Machine-learning estimates for possibly hypothetical materials (not first-principles results)

ML-DFT (r2SCAN) run on Bi₂PN [P2₁] finished: resistivity at 300 K = 70 μΩ cm
ML-r2SCAN+rVV10 run on Nb(100)/1L-TiS₃ junction finished: unrelaxed work of separation = 6.6 J/m²
ML-r2SCAN+rVV10 run on MgNa₂Te₃ [P2₁/c] finished: estimated band gap = 1.2 eV
ML-hybrid DFT (HSE06) run on GaFeBSO6 [P-1] finished: estimated band gap = 3.8 eV
ML-r2SCAN with HSE06 band edges run on NbH₂/H-terminated diamond(001) Schottky contact (remark: this method failed a lab check) finished: electron barrier = 4.9 eV
ML-DFT (r2SCAN) run on amorphous Zr63Nb20Ti11Hf6 oxide (remark: a learned potential made the glass) finished: static dielectric constant = 24
ML-r2SCAN+rVV10 run on UCuNaS₃ [Cmcm] finished: bulk modulus = 43 GPa
ML-r2SCAN+rVV10 with HSE06 band edges run on P4/nmm CaHI(001) on F-43m ZrCoBi(100) finished: valence offset (film less substrate) = -2.8 eV
ML-r2SCAN+rVV10 run on B₂AsSb [Pmc2₁] finished: estimated band gap = 0.6 eV
ML-HSE06 with spin–orbit coupling run on Si0.8125Ge0.1875/GaAs0.75P0.25 on InP(110) (remark: this method failed a lab check) finished: electron barrier from the first layer into the second = 0.2 eV
ML-DFT (r2SCAN) run on Fe3Co2Sr3 [Pbcm] finished: plasma frequency = 1.9 eV
ML-r2SCAN+rVV10 run on NH₄B₅O₆(OH)₄·2H₂O [Aea2] finished: electron effective mass = 0.6 m_e